Estimated by a model fitted to DFT

Y (0001) on a NbN (001) substrate by surrogate r2SCAN+rVV10 (remark: this method has passed no lab check, and failed one on pairs that react) → work of separation 2.68 J m-2
cubic Pd16S7 (110) on MAX-phase V2GaC (0001) by surrogate r2SCAN+rVV10 → work of separation 4.36 J m-2
orthorhombic Rh2S3 (010) on rock-salt KI (110) by surrogate r2SCAN+rVV10 → work of separation 0.37 J m-2
cubic ScB12 (110) on orthorhombic Ni2Ge (001) by surrogate r2SCAN+rVV10 → work of separation 4.4 J m-2
tetragonal Zr3Te (110) on tetragonal Ga2AsP (112) [zincblende (110)] by surrogate r2SCAN+rVV10 (remark: this method failed a lab check: work of separation) → work of separation 3.38 J m-2
C15 YNi2 (110) on rhombohedral PtTe (0001) by surrogate r2SCAN+rVV10 → work of separation 2.17 J m-2
MoSi2-type TaNi2 (110) on TaN (10-10) [P-62m] by surrogate r2SCAN+rVV10 → work of separation 4.1 J m-2
rhombohedral As (0001) on tetragonal ZnF2 (110) by surrogate r2SCAN+rVV10 (remark: this method failed a lab check: work of separation) → work of separation 0.35 J m-2